Learned estimates of DFT results for real and hypothetical materials

compound	symmetry	functional	K$_0$ [GPa]
Na$_7$TiC$_7$N	P$\bar{4}$	ML-r2SCAN+rVV10	40.7
Mg$_7$Cd$_3$Zn$_2$P$_8$	Pmm2	ML-r²SCAN	64